Calculated results with some random noise added

Task: estimate the approximate HSE06 result for the La-on-Hf substitution paired with a single Li interstitial at nearest-neighbour distance in monoclinic HfO2.
Answer: neutral complex dissociation energy 5.32 eV

Task: estimate the approximate HSE06 result for a Ge_Si substitution next to platinum substituting for silicon in c-Si.
Answer: binding energy, neutral complex from neutral partners -0.18 eV